About these data: all values are estimated by a machine-learned model of the named method and are neither calculated nor measured. Some random noise has been added.

What does ML-estimated HSE06 give for the pair binding energy (neutral pair from neutral constituents, > 0 is attractive) of Al on C's site next to interstitial Co in C (Fd-3m)? about 6.31 eV.
In the ML-estimated HSE06 description of a fluorine–boron defect pair (F_O–B_i) in monoclinic O2Zr (P21/c, no. 14), the binding energy Eb (neutral pair from neutral constituents, energy cost of separating the pair) is about -0.5 eV.
This section concerns the Ru (0001)/LaAlO3 (10-10) stack with 7.9e14 S atoms per square centimetre between the layers (remark: not checked against measurements), whose interfacial work of separation (both surfaces relaxed, impurity retained by the one that binds it more strongly) in ML-estimated r2SCAN is about 0.3 J m-2.
Note on one Cu atom in place of a host Mo atom adjacent to Cl at a site normally held by Se in MoSe2 monolayer: binding energy (cost of moving the two defects far apart, all species neutral) with ML-estimated HSE06 is 2.2 eV.
The ML-estimated r2SCAN+rVV10 data give the relaxed work of adhesion for a film of Cu (111) on AlF3 (01-12) with a sheet density of 8.3e14 H atoms per cm² at the interface (remark: this method failed a lab check: a work of adhesion's change between two substrates) as 0.4 J m-2.
